# Learned estimates of DFT results for possibly hypothetical materials

Q: What does ML-r²SCAN give for a PtMgCe(11-21) slab in P-62m?
A: The work function is 3.19 eV.

Q: What does ML-r2SCAN+U give for MoFeZn4MnO8 in Pmmn?
A: The shear modulus is 54 GPa.

Task: estimate the ML-r²SCAN result for an Al6Li4Te3Se6O2(100) slab in C2.
Answer: surface energy 0.55 J/m²

Q: What does ML-r²SCAN give for a ZnPtHfRu(100) slab in F-43m?
A: The surface energy is 2.46 J/m².

Task: estimate the ML-r²SCAN result for Sr4NdO(BO3)3 in P1.
Answer: formation energy -3.16 eV per atom

Q: What does ML-r²SCAN give for CeSrCaGeO6 in P-1?
A: The mean lattice thermal conductivity with one isotope of each element at 300 K by the Boltzmann equation in r2SCAN is 2.15 W/(m K).

Q: What does ML-r²SCAN give for PdSi on In2AsP(001)?
A: The interface energy is 0.64 J/m².

Q: What does ML-r2SCAN and r2SCAN+rVV10 give for AlNaK2Sb2 in Ibam?
A: The static dielectric constant is 10.1.

Task: estimate the ML-r²SCAN result for Al4NiSc5 in P4/mmm.
Answer: predicted band gap 0.00 eV

Q: What does ML-r2SCAN+rVV10 give for the monoclinic copper germanium sulfide (010)/cubic barium stannate (100) interface (remark: this method failed a lab check)?
A: The work of separation is 1.09 J/m².

Task: estimate the ML-r2SCAN+rVV10 result for LaYNBr3 in C2/m.
Answer: shear modulus 14.7 GPa

Q: What does ML-r2SCAN+rVV10 give for the palladium(001)–ilmenite-structured magnesium titanate (0001) interface (remark: this method failed a lab check)?
A: The work of separation is 1.04 J/m².

Q: What does ML-r2SCAN+rVV10 give for Pt5AuBa12 in C2/m?
A: The plasma frequency is 2.12 eV.

Q: What does ML-r²SCAN give for Se in dilute solid solution in Pd?
A: The heat of solution from its element is -0.06 eV.

Task: estimate the ML-r2SCAN with HSE06 band edges result for a Ta2Ni/H-terminated diamond(111) Schottky junction (remark: this method failed a lab check).
Answer: electron barrier 4.46 eV

Q: What does ML-r2SCANh give for V7LaO19 in P321?
A: The static dielectric constant is 13.9.

Q: What does ML-r2SCAN+rVV10 give for the rhombohedral trinickel diselenide (10-11)/orthorhombic RuGa2(010) interface (remark: this method failed a lab check)?
A: The work of separation is 1.82 J/m².

Task: estimate the ML model of the study of adsorption in HSE06 (starting from r2SCAN+rVV10's structures) result for an AlZn2V(100) slab in P4/mmm.
Answer: adsorption energy of CO by HSE06 -2.01 eV

Q: What does ML-r²SCAN give for SrYb2ScSe4 in P2/m?
A: The bulk modulus is 59 GPa.

Task: estimate the ML-r²SCAN result for amorphous Hf53Zn36Sn11 oxide (remark: a learned potential made the glass).
Answer: static dielectric constant 17.3

Q: What does ML-r2SCAN+rVV10 give for I41/amd Sn(110) on F-43m InP(110) (remark: this method failed a lab check)?
A: The work of separation is 0.98 J/m².

Task: estimate the ML-r2SCAN with HSE06 band edges result for the At(Se) defect in Pt2TlSe3 in P-3m1 (remark: further charges may be stable).
Answer: transition level above valence band (0/-1) 0.96 eV

Q: What does ML-r2SCAN+rVV10 give for 1L WSi2N4 contacted by copper(110)?
A: The unrelaxed work of separation is 0.50 J/m².

Q: What does ML-r²SCAN give for Au4BiNi44Zr3 in Amm2?
A: The bulk modulus is 186 GPa.

Task: estimate the ML-r2SCAN with hybrid band edges result for the 3C-SiC/HfTiS4 interface (remark: a learned potential made the glass; this method failed a lab check).
Answer: electron barrier 0.95 eV

Q: What does ML-r²SCAN give for the interface between Al3Ir and alumina (remark: a learned potential made the glass)?
A: The unrelaxed work of separation is 1.78 J/m².

Task: estimate the ML-r²SCAN result for a Ti2Cr2LaMg3O12(1-12) slab in P1.
Answer: surface energy 1.29 J/m²

Q: What does ML-HSE06 give for Sn4TeSe3 in Pmn21?
A: The predicted band gap is 0.52 eV.

Task: estimate the ML-r²SCAN result for a Ti3CrS6(10-11) slab in P-31c.
Answer: surface energy 0.66 J/m²

Q: What does ML-r2SCAN+U+rVV10 give for HgAg6Co3Cl16 in P6_3/mmc?
A: The predicted band gap is 0.00 eV.

Q: What does ML-r²SCAN give for the neutral V(Si) defect in Si8O15 in P1 (Si-rich)?
A: The formation energy is 5.69 eV.

Task: estimate the ML-r²SCAN result for the interface between Hf3Pd and alumina (remark: a learned potential made the glass).
Answer: unrelaxed work of separation 3.47 J/m²